Q: What does ML-G0W0 with spin-orbit coupling give for CuKAs (space group P6$_{3}$/mmc)?
A: The predicted bandgap energy is 0.6 eV.

Task: estimate the ML-r2SCAN+rVV10 result for amorphous Hf65K24Nb11 oxide (remark: a learned potential made the glass).
Answer: elastic modulus 94 GPa

Q: What does ML-HSE06 + SOC give for GaP/Hg0.4375Zn0.5625Se0.125Te0.875 on InAs(001) (remark: this method failed a lab check)?
A: The conduction band step from GaP to Hg$_{0.4375}$Zn$_{0.5625}$Se$_{0.125}$Te$_{0.875}$ is 0.2 eV.

Q: What does ML-r2SCAN+rVV10 give for MoTe$_{2}$ monolayer on an Ag(100) electrode?
A: The unrelaxed work of separation W$_{sep}$ is 0.8 J m⁻².

Q: What does ML-r2SCAN+rVV10 with HSE06 band edges give for the Ge$_{2}$Sb$_{2}$Te$_{5}$(0001)/KDyS$_{2}$(0001) interface (remark: 4f levels left out)?
A: The valence band step from KDyS$_{2}$ to Ge$_{2}$Sb$_{2}$Te$_{5}$ is -0.1 eV.

Task: estimate the ML model of a dielectric-dependent hybrid + SOC result for K0.5Ag0.5TaO3/KNbO3 on Ba0.5Ca0.5HfO3(001) (remark: this method failed a lab check).
Answer: valence band step from KNbO$_{3}$ to K$_{0.5}$Ag$_{0.5}$TaO$_{3}$ -0.1 eV

Task: estimate the ML-r2SCAN with HSE06's shift result for amorphous P97Ti3 oxynitride with 55% N (remark: a learned potential made the glass; this method failed a lab check).
Answer: predicted Tauc gap 4.0 eV

Task: estimate the ML-DFT-r2SCAN result for Sn$_{3}$K$_{3}$Si$_{20}$ (space group Pm$\bar{3}$n).
Answer: elastic shear modulus 44 GPa

Q: What does ML-HSE06 + SOC give for the GaSb$_{0.125}$As$_{0.875}$/In$_{0.375}$Ga$_{0.625}$As$_{0.4375}$P$_{0.5625}$ interface (substrate: GaAs(001)) (remark: this method failed a lab check)?
A: The conduction band step from GaAs$_{0.875}$Sb$_{0.125}$ to In$_{0.375}$Ga$_{0.625}$As$_{0.4375}$P$_{0.5625}$ is 0.0 eV.

Task: estimate the ML-r2SCAN+rVV10 result for Ag(111) deposited on Sc-terminated ScB$_{2}$(11$\bar{2}$1) (remark: this method failed a lab check).
Answer: interfacial cleavage energy 1.9 J m⁻²

Q: What does ML-r2SCAN with HSE06's shift give for amorphous Ta–Te–La–O (18.1 at.% Ta, 10.1 at.% Te, 2.5 at.% La and 69.3 at.% O) (remark: a learned potential made the glass; this method failed a lab check)?
A: The predicted Tauc gap is 4.2 eV.

Q: What does ML-DFT-r2SCAN give for In$_{2}$MgHf$_{6}$ (space group P$\bar{6}$2m)?
A: The intraband plasma frequency is 3.2 eV.

Task: estimate the ML-DFT-HSE06 result for amorphous Si–Sc–O–N (20.7 at.% Si, 19.1 at.% Sc, 40.3 at.% O and 19.9 at.% N) (remark: a learned potential made the glass).
Answer: predicted bandgap energy with band tails included 4.2 eV

Q: What does ML-r2SCAN+rVV10 with HSE06 band edges give for P4/mmm FePd(100) on P42/mnm TiO2(100) (remark: this method failed a lab check)?
A: The Schottky barrier Φ$_{n}$ is 0.5 eV.

Q: What does ML-DFT-r2SCAN give for Zn$_{4}$ScLa$_{3}$Ba$_{11}$O$_{20}$ (space group Cmmm)?
A: The predicted bandgap energy is 0.0 eV.

Q: What does ML-HSE06 + SOC give for the GaSb$_{0.625}$As$_{0.375}$/GaSb$_{0.8125}$As$_{0.1875}$ interface (substrate: In$_{0.5625}$Al$_{0.4375}$As$_{0.3125}$P$_{0.6875}$(001)) (remark: this method failed a lab check)?
A: The conduction band step from GaAs$_{0.375}$Sb$_{0.625}$ to GaAs$_{0.1875}$Sb$_{0.8125}$ is 0.1 eV.

Q: What does ML-r2SCAN with HSE06 band edges give for a gallium vacancy defect in Ga$_{3}$LaN$_{4}$ (space group Cm) (in the growth that favours it most) (remark: further charges may be stable)?
A: The formation energy with the Fermi level at midgap is 4.1 eV.

Q: What does ML-DFT-r2SCAN give for LiMnGdS$_{5}$H (space group P$\bar{1}$)?
A: The ΔH$_{f}$ is -1.2 eV/atom.

Q: What does ML-r2SCAN+U and HSE06 give for orthorhombic Cs8TaMo3O16 (space group No. 58)?
A: The static k value is 8.

Q: What does ML-DFT-r2SCAN give for a NiLaP$_{2}$(112) slab (space group Pnma)?
A: The work function Φ is 3.7 eV.

Task: estimate the ML-DFT-r2SCAN result for SnMg$_{16}$Se$_{3}$S$_{15}$ (space group P$\bar{1}$) (at 300 K).
Answer: lattice thermal conductivity without isotope scattering 3 W/m-K

Task: estimate the ML-HSE06 + SOC result for the In$_{0.3125}$Al$_{0.6875}$As$_{0.9375}$P$_{0.0625}$/InAs interface (substrate: GaSb(001)) (remark: this method failed a lab check).
Answer: conduction band step from In$_{0.3125}$Al$_{0.6875}$As$_{0.9375}$P$_{0.0625}$ to InAs -0.9 eV

Q: What does ML-r2SCAN+rVV10 give for amorphous Si–Li–Ti–O (31.6 at.% Si, 1.4 at.% Li, 1 at.% Ti and 66 at.% O) (remark: a learned potential made the glass)?
A: The formation energy relative to the pure elements is -3.0 eV/atom.

Task: estimate the ML-DFT-r2SCAN result for Rh$_{4}$Ga$_{3}$Zn$_{6}$Al$_{2}$Nb$_{5}$ (space group Im$\bar{3}$m).
Answer: predicted bandgap energy 0.0 eV

Q: What does ML-DFT-r2SCAN give for LiAu4 (space group I4/m)?
A: The r2SCAN plasma frequency is 7.0 eV.

Task: estimate the ML-r2SCAN+U result for the (001) surface of V(OH)F (space group P212121) (from the bulk band edges).
Answer: ionization energy 4.0 eV

Q: What does ML-RPBE give for the (010) surface of Ga3AlO6 (space group P-1)?
A: The H adsorption energy (RPBE) is 1.2 eV.

Task: estimate the ML-DFT-r2SCAN result for ThRb$_{2}$Te$_{3}$ (space group C2/m).
Answer: isotopically pure average lattice thermal conductivity at 300 K (r2SCAN, BTE) 0.9 W/m-K

Task: estimate the ML-DFT-HSE06 result for Hf3Pt2S8 (space group Pbam).
Answer: predicted bandgap energy 1.3 eV

Task: estimate the ML-r2SCAN+rVV10 with HSE06 band edges result for SnSe monolayer on a PdBi$_{2}$ electrode (remark: this method failed a lab check).
Answer: Schottky barrier Φ$_{n}$ 0.6 eV

Q: What does ML-DFT-r2SCAN give for Ta$_{2}$BaO$_{5}$ (space group P1)?
A: The ΔH$_{f}$ is -3.1 eV/atom.

Q: What does ML-DFT-r2SCAN give for Cs2Ta3Cl9 (space group C2/m) (remark: without LO-TO splitting)?
A: The highest-frequency Γ mode without LO–TO splitting is 342 cm^-1.